Approximate values: calculated results with some random noise added.

Density functional theory with approximate r²SCAN with HSE06 band edges puts the hole barrier for Pt2Si on AlGaSb2(001) (remark: this method failed a lab check: a barrier's change between two contacts on one III–V crystal; this method failed a lab check: a barrier's change between two nitrides or other such compounds on Si or Ge) at about 0.4 eV.
The approximate r²SCAN+rVV10 with HSE06 band edges functional places the hole barrier for Ti2AlC(0001) on Li3As(0001) (remark: this method failed a lab check: a barrier's change between two metals on one substrate) at 1.47 eV.
For the ScIn3/Ge(111) interface (remark: this method failed its lab check), approximate r²SCAN with HSE06 band edges gives the hole barrier as 0.59 eV.
The approximate r²SCAN with HSE06 band edges value of the hole barrier for BaSi on Si(110), with segregated La (remark: this method failed its lab check) is 0.7 eV.
Approximate r²SCAN+rVV10 with HSE06 band edges predicts the hole barrier for Nb(111) on trigonal La2O3(0001) (remark: this method failed a lab check: a barrier's change between two metals on one substrate) to be 3.60 eV.
Next is P63/mmc Zr(10-11) on C2/c Y2SiO5(11-1) (remark: this method failed a lab check: a barrier's change between two metals on one substrate), where approximate r²SCAN+rVV10 with HSE06 band edges puts the hole barrier at about 5.48 eV.
System: a TiC(100) contact to 1L PtSe2 (remark: this method failed a lab check: a barrier's change between two contacts, against spectra); functional: approximate r²SCAN+rVV10 with HSE06 band edges; hole barrier: 0.9 eV.
When the Nb/InGaP2(110) interface (remark: this method failed a lab check: a barrier's change between two contacts on one III–V crystal; this method failed a lab check: a barrier's change between two nitrides or other such compounds on Si or Ge) is treated with approximate r²SCAN with HSE06 band edges, the hole barrier is about 0.9 eV.
